Calculated results with some random noise added

## monoclinic HfO2 (P21/c), S on O's site next to Sn on Hf's site
approximate HSE06 results
remark: a level of S_O–Sn_Hf may be missing
(0/2-) level relative to the valence band maximum: 3.89 eV